ML-r2SCAN+rVV10 predicts that amorphous Se-S-Si (33 at.% S and 26 at.% Si, balance Se) (remark: a learned potential made the glass) has a modulus of elasticity in tension of 11.3 GPa.
ML-r2SCAN+rVV10 gives amorphous calcium tin aluminum oxide (Ca0.74Sn0.15Al0.11O1.205) (remark: a learned potential made the glass) a modulus of elasticity in tension of 82 GPa.
ML-r2SCAN+rVV10 predicts that amorphous Te-Se-Bi (41 at.% Se and 4 at.% Bi, balance Te) (remark: a learned potential made the glass) has a modulus of elasticity in tension of 17.5 GPa.
ML-r2SCAN+rVV10 predicts that amorphous Hf-Ca-O (cation ratio Hf:Ca = 91:9) (remark: a learned potential made the glass) has a modulus of elasticity in tension of 142 GPa.